Machine-learning estimates, not calculations

- Pm-3m FeNi3(100) on P4/mbm YB4(001): surrogate r2SCAN+rVV10 interface separation energy 4.56 J m-2
- hexagonal MgB2 (0001)/WC-type MoP (10-10): surrogate r2SCAN+rVV10 interface separation energy 2.89 J m-2
- Cmc21 Sr2Nb2O7(010) on P4mm BaTiO3(100): surrogate r2SCAN+rVV10 interface separation energy 1.37 J m-2
- cubic Fe3O4 (110)/cubic Xe (110): surrogate r2SCAN+rVV10 (remark: this method failed a lab check: work of separation) interface separation energy 0.37 J m-2